Task: estimate the ML-r2SCAN+rVV10 with HSE06 band edges result for F$_{Te}$ in AgHg$_{2}$AlTe$_{4}$ (space group I-42m, No. 121) (in the growth that favours it most) (remark: further charges may be stable).
Answer: energy of formation for net charge +1 with the electron chemical potential at the VBM 1.35 eV

Task: estimate the ML-r2SCAN result for YAg$_{2}$Zn$_{5}$ (space group Immm, No. 71).
Answer: imaginary part of the dielectric constant due to interband transitions at 0.5 eV 91